| crystal | symmetry | method | remark | ω_max(Γ) [cm⁻¹] |
|---|---|---|---|---|
| AgTb5S8 | F-43m | ML-r2SCAN | without LO-TO splitting | 330 |
| La3SmO6 | R-3 | ML-PBE0 | without LO-TO splitting | 560 |
| MgCrO4 | R-3c | ML-PBE0 | without LO-TO splitting | 1035 |
| MnCa2F6 | P-31m | ML-r2SCAN | without LO-TO splitting | 428 |